Values estimated by a neural network.

| crystal | functional | Gibbs energy of GB segregation [eV] |
|---|---|---|
| F impurity in Pd at T = 600 K | ML-r²SCAN | -0.70 |
| Bi impurity in Mo at T = 600 K | ML-r²SCAN | -1.64 |
| Br impurity in Ti at T = 600 K | ML-r²SCAN | -0.54 |
| C impurity in Al at T = 500 K | ML-r²SCAN | -0.49 |
| Sc impurity in Cu at T = 800 K | ML-r²SCAN | -0.79 |
| O in Ni at 500 K | ML-r²SCAN | -1.32 |
| Be impurity in Cu at T = 650 K | ML-r²SCAN | -0.40 |
| Ba in Cu at 450 K | ML-r²SCAN | -2.33 |
| H impurity in Ag at T = 850 K | ML-r²SCAN | 0.01 |
| Sc impurity in Ru at T = 900 K | ML-r²SCAN | -0.53 |
| In in Mo at 450 K | ML-r²SCAN | -0.95 |
| W impurity in Pd at T = 700 K | ML-r²SCAN | -0.15 |
| La in Pd at 450 K | ML-r²SCAN | -0.99 |
| Cr impurity in Ni at T = 700 K | ML-r²SCAN | -0.18 |
| Hg impurity in Pt at T = 600 K | ML-r²SCAN | -0.34 |
| Ga impurity in W at T = 600 K | ML-r²SCAN | -1.00 |